Machine-learning estimates:

1. CoTe17Pt3Pb3 (P4/mmm): ML-r2SCAN+rVV10 ħω_p 3.1 eV
2. HfNiRh2 (R3m): ML-r2SCAN ħω_p 4.2 eV
3. SrTbMgCoH9 (P4/nmm): ML-r2SCAN, from the Fermi surface directionally averaged Drude plasma energy 2.0 eV
4. Ta2Cr3B4 (P21/c): ML-r2SCAN ħω_p 3.0 eV
5. La5Y10Fe6Co12Si3 (P2): ML-r2SCAN ħω_p 1.3 eV
6. Be2AlV9Co3Pt3 (P4/mmm): ML-r2SCAN ħω_p 2.8 eV
7. Sr3Au2Sn3 (Cmcm): ML-r2SCAN ħω_p 2.9 eV
8. Ba2Ag3Ga (Imm2): ML-r2SCAN ħω_p 3.1 eV
9. CoAu2Sn4 (C2/m): ML-r2SCAN ħω_p 4.8 eV
10. Ba4CuAu2Mg (R-3m): ML-r2SCAN ħω_p 3.4 eV
11. La2Pd3Sn2 (I213): ML-r2SCAN ħω_p 2.2 eV
12. LaIrAsO (P4/nmm): ML-r2SCAN ħω_p 3.1 eV
13. HfFeIrIn (F-43m): ML-r2SCAN ħω_p 2.1 eV
14. Ba2Rh3AgBi4 (P-4m2): ML-r2SCAN+rVV10 ħω_p 3.7 eV
15. La3V28Ge2Pd4Pt (P1): ML-r2SCAN ħω_p 1.4 eV
16. Sr14B2Pd7Rh2 (Pmma): ML-r2SCAN ħω_p 1.8 eV
17. YZr2Zn (P4mm): ML-r2SCAN ħω_p 3.1 eV
18. Pt2Ga2Al (P-3m1): ML-r2SCAN ħω_p 5.6 eV
19. AlCa3Pd4 (Fmmm): ML-r2SCAN ħω_p 4.2 eV
20. Ag2La2Sb (C2/m): ML-r2SCAN ħω_p 2.0 eV
21. Ti2Pd3Zn3 (R32): ML-r2SCAN ħω_p 2.9 eV
22. Sr3Au4Bi2 (C2/m): ML-r2SCAN+rVV10 ħω_p 3.2 eV
23. Au2Zn3Sn2 (P63/mmc): ML-r2SCAN ħω_p 6.1 eV
24. ZnSc4Ir5 (P4/mmm): ML-r2SCAN ħω_p 4.9 eV
25. Sc7Zn7Ga14GeRh7 (P3m1): ML-r2SCAN, from the Fermi surface directionally averaged Drude plasma energy 3.3 eV
26. SrPtZn4 (Pmma): ML-r2SCAN ħω_p 4.8 eV
27. CaCuSi3 (Cmmm): ML-r2SCAN ħω_p 4.6 eV
28. Ta4VMn5 (P4/mmm): ML-r2SCAN ħω_p 4.2 eV
29. Fe2CoRhN (P4/mmm): ML-r2SCAN ħω_p 3.7 eV
30. CaSrSc2Co (I4/mmm): ML-r2SCAN ħω_p 2.3 eV
31. SrMg3As7Pd26 (Pnma): ML-r2SCAN ħω_p 2.5 eV
32. Sm4IrOSe2 (P2/m): ML-r2SCAN+rVV10 ħω_p 2.7 eV